Neural-network predictions for real and hypothetical materials (not simulated directly):

| Crystal | Space group | Theory | Remark | Predicted E_gap [eV] |
|---|---|---|---|---|
| SrSmCrRuO₆ | P2/c | ML-hybrid DFT (HSE06) | 4f levels left out | 1.79 |
| C₁₂H₁₀F₂N₂ | P2₁/c | ML-hybrid DFT (HSE06) | - | 4.17 |